## (10-14) Co2 Ga4 Mn5 Sb4 surface (R-3m)
ML-RPBE results
C adsorption energy (RPBE): 2.55 eV

## Mg2V2O7 (magnesium pyrovanadate) (P2_1/c), Ce incorporated on the vanadium sublattice
ML-HSE06 results
remark: further charges may be stable
trap level E_t − E_v (0/-1): 2.18 eV

## Fe1 O24 P6 Rh3 Ta2 (R3)
ML-r2SCAN+U results
compression modulus: 141 GPa

## Al0.9375Ga0.0625P/In0.3125Al0.6875As on In0.5Al0.5As(001)
ML-HSE06 with spin–orbit coupling results
remark: this method failed a lab check
valence band offset (Al0.9375Ga0.0625P relative to In0.3125Al0.6875As): -0.26 eV